Rough figures, taken from calculations and perturbed at random

crystal  symmetry  case  theory  remark  result
C  Fd-3m  substitutional B on the C site with Be substituting for C as its nearest neighbour  approximate HSE06  -  equilibrium binding energy at the conduction band's bottom -3.97 eV
α-Al2O3  -  Ti on the Al sublattice adjacent to substitutional La on the Al site  approximate HSE06  -  defect-pair binding energy for La_Al(0) + Ti_Al(-1) + e⁻ → La_Al–Ti_Al(-2) 0.22 eV
hafnon (HfSiO4)  -  La on the Hf sublattice directly beside the O vacancy  approximate HSE06  -  stabilization energy of the pair in La_Hf(-1) + v_O(-2) → La_Hf–v_O(-3) -1.08 eV
hexagonal La2O3  P-3m1  N on O's site next to Sr on La's site  approximate HSE06  the host may rearrange around N_O–Sr_La(+2); the host may rearrange around N_O(+3); N_O(+3) may not be converged  association energy for N_O(+3) + Sr_La(-1) → N_O–Sr_La(+2) 0.89 eV
InGaZnO4  P2/m  gallium in place of one zinc atom paired with lithium at a zinc site, an ordered alloy  approximate HSE06  -  binding energy of the pair in charge state 0 0.3 eV
zinc-blende SiGe  -  F interstitial paired with interstitial O, an ordered alloy  approximate HSE06  F_i(+1) can rearrange into a lower defect; F_i can rearrange into a lower defect  energy lowering upon pairing, F_i(+1) + O_i(0) → F_i–O_i(+1) 0.92 eV
monoclinic HfO2  -  Lu_Hf-Li_i pair  approximate HSE06  some electrons of Lu_Hf–Li_i(-1) may be the host's own  binding energy (positive if they attract) (Lu_Hf(-1) + Li_i(0) → Lu_Hf–Li_i(-1)) 0.13 eV
wurtzite GaN  P63mc  complex of a V_Ga vacancy and a F_i interstitial  approximate HSE06  v_Ga–F_i can rearrange into a lower defect; F_i can rearrange into a lower defect  defect-pair binding energy for v_Ga(0) + F_i(-1) → v_Ga–F_i(-1) 2.05 eV